Calculated results with some random noise added

approximate HSE06 gives Ta on interstitial sites in charge state +1 in SiC in F-43m (3C) (remark: r2SCAN's barrier changed by -0.30 eV from the smaller supercell to the larger, so it may not be converged in the cell's size; In r2SCAN, at the lowest form, the triplet lies only +0.33 eV from the closed shell before it relaxes, and it has a path only in the smaller cell) an activation energy for migration (in all three dimensions) of 1.63 eV.

approximate r2SCAN predicts that the -2 state of Mg on the Be site paired with a Be vacancy in BeO in P63mc (wurtzite) has an activation energy for migration (within the (0 0 1) plane) of 1.78 eV.